Estimates for ideal, clean interfaces

## MgAg(100) on Ba2PCl(10-14)
ML-predicted r²SCAN+rVV10 results
remark: this method failed a lab check: work of separation
ideal work of separation (W_sep): 0.9 J/m2

## PdS2(001) on SrBi2Ta2O9(100)
ML-predicted r²SCAN+rVV10 results
ideal work of separation (W_sep): 0.4 J/m2

## Sr2Nb2O7(010) on SmSI(0001)
ML-predicted r²SCAN+rVV10 results
ideal work of separation (W_sep): 0.3 J/m2

## SrPd2(111) on RbHoSe2(10-14)
ML-predicted r²SCAN+rVV10 results
remark: this method failed a lab check: work of separation
ideal work of separation (W_sep): 1 J/m2

## MnF2(110) on SrCl2(110)
ML-predicted r²SCAN+rVV10 results
ideal work of separation (W_sep): 0.6 J/m2

## TiTc(110) on MoSi2(110)
ML-predicted r²SCAN+rVV10 results
ideal work of separation (W_sep): 4.9 J/m2

## Pa-3 PtAs2(110) on I-42d MgGeP2(001)
ML-predicted r²SCAN+rVV10 results
ideal work of separation (W_sep): 1.8 J/m2

## P-421c Pd4Se(001) on R-3m Sb(0001)
ML-predicted r²SCAN+rVV10 results
ideal work of separation (W_sep): 2.2 J/m2

## HfRu(100) on HfW2(110)
ML-predicted r²SCAN+rVV10 results
ideal work of separation (W_sep): 5.6 J/m2

## I4/mmm WSi2(110) on P63/mmc NbSe2(0001)
ML-predicted r²SCAN+rVV10 results
ideal work of separation (W_sep): 1.3 J/m2

## I41/amd HfSiO4(101) on Fm-3m CdF2(111)
ML-predicted r²SCAN+rVV10 results
ideal work of separation (W_sep): 1.2 J/m2

## Ir2P(100) on InTe(100)
ML-predicted r²SCAN+rVV10 results
ideal work of separation (W_sep): 2.5 J/m2

## K2PtS2(011) on LaOS(201)
ML-predicted r²SCAN+rVV10 results
ideal work of separation (W_sep): 0.5 J/m2

## Im-3m V(100) on Cmmm Ta5B6(010)
ML-predicted r²SCAN+rVV10 results
ideal work of separation (W_sep): 5.9 J/m2

## Cr3C2(001) on MgAl2O4(110)
ML-predicted r²SCAN+rVV10 results
remark: this method failed a lab check: work of separation
ideal work of separation (W_sep): 1.7 J/m2

## ScAl3(110) on β-MoTe2(001)
ML-predicted r²SCAN+rVV10 results
ideal work of separation (W_sep): 1 J/m2

## TaMoN(001) on AlB2(0001)
ML-predicted r²SCAN+rVV10 results
ideal work of separation (W_sep): 2.1 J/m2

## TiSe(10-10) on Ag(110)
ML-predicted r²SCAN+rVV10 results
ideal work of separation (W_sep): 1 J/m2

## Pnma NiSi(111) on P4/mbm Hf3Ge2(110)
ML-predicted r²SCAN+rVV10 results
ideal work of separation (W_sep): 4 J/m2

## La2BiO2(101) on VTc(110)
ML-predicted r²SCAN+rVV10 results
ideal work of separation (W_sep): 2.3 J/m2

## P212121 BeO2H2(011) on Fm-3m Li2Te(111)
ML-predicted r²SCAN+rVV10 results
ideal work of separation (W_sep): 0.5 J/m2

## CaGeN2(001) on HfGeTe4(010)
ML-predicted r²SCAN+rVV10 results
ideal work of separation (W_sep): 0.7 J/m2

## Pd(001)/Ti-terminated Ti5Si3(10−11) (Mn5Si3 type) interface
ML-predicted r²SCAN+rVV10 results
remark: this method has passed no lab check, and failed one on pairs that react
separation work: 5 J/m2

## Zn(0001)/ZnAl2O4(001) (spinel type) interface
ML-predicted r²SCAN+rVV10 results
remark: this method failed a lab check: a work of adhesion's change between two substrates
separation work: 0.5 J/m2

## P-3m1 Mg3Sb2(0001) on F-43m GaAs(111)B
ML-predicted r²SCAN+rVV10 results
ideal work of separation (W_sep): 1.2 J/m2

## Pnma IrGe(001) on Cm AlGa3N4(010) [wurtzite (11-20)]
ML-predicted r²SCAN+rVV10 results
remark: this method failed a lab check: work of separation
ideal work of separation (W_sep): 2.2 J/m2

## I-43d Sc4C3(110) on Fm-3m Cs2GeF6(110)
ML-predicted r²SCAN+rVV10 results
ideal work of separation (W_sep): 0.9 J/m2

## Pm-3m SrTl(110) on P4/mmm BaNb4O6(100)
ML-predicted r²SCAN+rVV10 results
ideal work of separation (W_sep): 1.8 J/m2

## Mn2Au(103) on Cu3Al(001)
ML-predicted r²SCAN+rVV10 results
ideal work of separation (W_sep): 2.8 J/m2

## Zr(0001) on IrO2(100) (rutile structure)
ML-predicted r²SCAN+rVV10 results
remark: this method has passed no lab check, and failed one on pairs that react
separation work: 6.3 J/m2

## Ir(001)/BeAl2O4(101) (olivine type) interface
ML-predicted r²SCAN+rVV10 results
remark: this method failed a lab check: a work of adhesion's change between two substrates
separation work: 1.6 J/m2

## LaRu2(110) on rhombohedral MoS2(0001)
ML-predicted r²SCAN+rVV10 results
remark: this method failed a lab check: work of separation
ideal work of separation (W_sep): 1.6 J/m2